ML-DFT (r2SCAN) gives the (10-14) surface of trigonal Mg-Au compound Mg7Au2 (#164) a work function Φ of 3.75 eV. ML-DFT (r2SCAN) gives the (100) surface of cubic Pd-Tl compound PdTl3 (#221) a work function Φ of 3.67 eV. ML-DFT (r2SCAN) predicts that the (111) surface of AsPd3Rh2 (Fd-3m) has a work function Φ of 4.87 eV. ML-DFT (r2SCAN) gives the (100) surface of tetragonal magnesium platinum rhodium boride Mg2PtRh5B2 (#127) a work function Φ of 4.43 eV.